Properties predicted by machine learning for known or invented materials (not calculations)

When the Ag0.5K0.5NbO3–PbHfO3 heterointerface, pseudomorphic on SrSnO3(001) is calculated with an ML model of a dielectric-dependent hybrid with spin–orbit coupling (remark: this method failed a lab check), the conduction band offset (PbHfO3 relative to K0.5Ag0.5NbO3) is 1.13 eV. When Os(0001)/ML BiOBr is calculated with ML-r²SCAN+rVV10, the unrelaxed work of separation W_sep is 0.50 J/m2. When the Ga0.25Al0.75As–In0.25Al0.75As0.375P0.625 heterointerface, pseudomorphic on GaAs(001) is calculated with ML-HSE06 with spin–orbit coupling (remark: this method failed a lab check), the valence band offset (Al0.75Ga0.25As relative to In0.25Al0.75As0.375P0.625) is 0.26 eV. We ran ML-r²SCAN, quasi-harmonic to first order on Cs2Gd8C4Cl11 [Pmma] and found that its r2SCAN-calculated average linear thermal expansivity at T = 300 K is 16.5 ×10⁻⁶ K⁻¹. When the (1 0 -1) facet of NiPtO3 [P2_1/c] (from the bulk band edges) is calculated with ML-HSE06, the ionization potential is 7.20 eV. We ran ML-r2SCAN on the (1 1 0) facet of Cu4O [Imma] and found that its surface energy per unit area is 1.03 J/m2. When SrY6BiAs5 [C2/m] is calculated with ML-r²SCAN+rVV10, the formation enthalpy is -1.58 eV per atom. When HfPd5 [P6/mmm] is calculated with ML-r2SCAN (remark: without LO-TO splitting), the highest Γ-point phonon frequency is 253 cm⁻¹.